Rough figures, taken from calculations and perturbed at random

compound; symmetry; system; method; result
ferroelectric orthorhombic hafnium dioxide; -; Al dopant on a Hf site paired with a vacant O site (Al_{Hf}–Va_{O}); approximate HSE06; ε(3-/-) − Ev 5.86 eV
α-quartz SiO2; P3221; B on Si's site next to Ge on Si's site; approximate HSE06; ε(-/0) − Ev 1.67 eV